Estimated by a model fitted to DFT

compound  case  functional  remark  result
corundum (Al2O3)  O atom at an interstitial site beside a Be interstitial  ML-HSE06  -  energy gain upon Be_i(+2) + O_i(-2) → Be_i–O_i(0) 2.96 eV
bixbyite Sc2O3  Cl_i interstitial beside Zr at a Sc site  surrogate HSE06  -  fixed-charge binding energy for Zr_Sc(+1) + Cl_i(0) → Zr_Sc–Cl_i(+1) 0.18 eV
monoclinic HfO2  La_Hf-Cr_i pair  ML-HSE06  -  binding energy of the neutral pair 3.61 eV
3C-SiC  substitutional Ge on the Si site paired with O substituting for C at nearest-neighbour distance  estimated HSE06  shallow levels aren't counted  location of ε(+2/+1) above the valence band edge 1.73 eV
alpha-quartz SiO2  Li atom at an interstitial site beside C in place of one Si atom  surrogate HSE06  -  binding energy with pair and constituents neutral 1.89 eV
m-ZrO2  nearest-neighbour configuration of a single N atom replacing O and C on the Zr sublattice  ML-estimated HSE06  shallow levels aren't counted  transition level for +4/+3 relative to the VBM 1.21 eV
monoclinic Ga2O3  Al replacing a Ga atom next to Nb replacing a Ga atom  estimated HSE06  -  energy released by the reaction Al_Ga(0) + Nb_Ga(0) → Al_Ga–Nb_Ga(0) 0.01 eV
wurtzite GaN  single N interstitial next to the V_Ga defect  ML-predicted HSE06  -  binding energy for v_Ga(-1) + N_i(+1) → v_Ga–N_i(0) 4.23 eV
c-Si  interstitial H atom in the first coordination shell of an extra Li atom between lattice sites  ML-estimated HSE06  -  binding energy of the complex formed via H_i(+1) + Li_i(+1) → H_i–Li_i(+2) -0.31 eV
orthorhombic Si2N2O  As_Si-Ge_Si complex  ML-predicted HSE06  -  complex binding energy for total charge +1 0.08 eV
rutile TiO2  W atom at an interstitial site in charge state +2  surrogate r2SCAN  -  kinetic barrier to long-range diffusion 1.6 eV